- amorphous 57.7Bi<sub>2</sub>O<sub>3</sub>·37.4CaO·4.9P<sub>2</sub>O<sub>5</sub>: ML-r2SCAN with HSE06's shift (remark: a learned potential made the glass; this method failed a lab check) estimated optical band gap E<sub>g</sub> from the Tauc plot 3.2 eV
- amorphous 34.2Ta<sub>2</sub>O<sub>5</sub>·25.5SrO·21.5HfO<sub>2</sub>·18.8TiO<sub>2</sub>: ML-r2SCAN with HSE06's shift (remark: a learned potential made the glass; this method failed a lab check) estimated optical band gap E<sub>g</sub> from the Tauc plot 4.6 eV
- amorphous 86.6GeO<sub>2</sub>·7Nb<sub>2</sub>O<sub>5</sub>·6.4TiO<sub>2</sub>: ML-r2SCAN with HSE06's shift (remark: a learned potential made the glass; this method failed a lab check) estimated optical band gap E<sub>g</sub> from the Tauc plot 4.9 eV
- amorphous Ni55Te34Ti11 oxide: ML-r2SCAN with HSE06's shift (remark: a learned potential made the glass; this method failed a lab check) estimated optical band gap E<sub>g</sub> from the Tauc plot 3.7 eV
- a-Hf<sub>0.48</sub>Zr<sub>0.35</sub>Al<sub>0.17</sub>O<sub>0.766</sub>N<sub>0.766</sub>: ML-r2SCAN with HSE06's shift (remark: a learned potential made the glass; this method failed a lab check) estimated optical band gap E<sub>g</sub> from the Tauc plot 3.2 eV
- amorphous Si57Fe40P3 oxide: ML-r2SCAN with HSE06's shift (remark: a learned potential made the glass; this method failed a lab check) estimated optical band gap E<sub>g</sub> from the Tauc plot 4.6 eV
- a-Ge<sub>39</sub>As<sub>34</sub>Se<sub>27</sub>: ML-r2SCAN with HSE06's shift (remark: a learned potential made the glass; this method failed a lab check) estimated optical band gap E<sub>g</sub> from the Tauc plot 0.7 eV
- a-As<sub>15</sub>Sb<sub>33</sub>S<sub>52</sub>: ML-r2SCAN with HSE06's shift (remark: a learned potential made the glass; this method failed a lab check) estimated optical band gap E<sub>g</sub> from the Tauc plot 1.6 eV